Rough figures, taken from calculations and perturbed at random

compound, space group, system, method, remark, result
monoclinic HfO2, -, Ca_Hf substitution next to interstitial H, approximate HSE06, the host may rearrange around Ca_Hf–H_i(+1), +1/-1 level below the conduction band minimum 4.48 eV
rutile GeO2, -, "mobile interstitial Mo [+5], unpaired electrons: 1", approximate r2SCAN, "r2SCAN's barrier changed by +0.49 eV from the smaller supercell to the larger, so it may not be converged in the cell's size", long-range migration barrier (along [0 1 0]) 2.43 eV
α-quartz SiO2, P3221, C on O's site next to interstitial F, approximate HSE06, C_O–F_i(-3) can rearrange into a lower defect; C_O–F_i(-3) may not be converged; C_O–F_i can rearrange into a lower defect, thermodynamic charge transition level (-1/-3) from the valence band 6.49 eV
2H-AlN, -, single N vacancy next to substitutional Li on the Al site, approximate HSE06, -, reaction energy gain for Li_Al(-1) + v_N(+1) → Li_Al–v_N(0) 2.93 eV
wurtzite ZnO, -, Na occupying one Zn site directly beside S at a site normally held by O, approximate HSE06, -, energy of the +3/+1 transition above the valence band top 1.08 eV
β-Ga2O3, C2/m, Fe on Ga's site next to interstitial H, approximate HSE06, -, binding energy at E_F = mid-gap -0.2 eV
α-Al2O3, -, Zr on the Al site paired with Zr substituting for Al, approximate HSE06, -, ε(-1/-2) above the valence band maximum 7.54 eV
c-Si, -, Zn_Si-Si_i complex, approximate HSE06, Zn_Si–Si_i(+2) has rearranged away from the named sites, defect-pair binding energy for Zn_Si(0) + Si_i(+2) → Zn_Si–Si_i(+2) 3.46 eV
CdTe, F-43m, "P migration by the vacancy mechanism, zinc-blende, on Te's site, paired with a vacancy of Te, charge +1", approximate HSE06, -, migration barrier (in all three dimensions) 2.11 eV
hexagonal GaN, -, Fe occupying one Ga site paired with the In_Ga substitutional defect at nearest-neighbour distance, approximate HSE06, -, neutral complex dissociation energy -0.18 eV
HfZrO4, Pc, "nearest-neighbor pair of a V_O vacancy and La in place of one Zr atom, an ordered alloy", approximate HSE06, -, +1/0 ionization level above the VBM 3.91 eV
4H-SiC, -, one Mg atom in place of a host Si atom next to a single B atom replacing Si, approximate HSE06, B_Si–Mg_Si can rearrange into a lower defect, binding energy (positive if they attract) (B_Si(-1) + Mg_Si(0) → B_Si–Mg_Si(-1)) 0.13 eV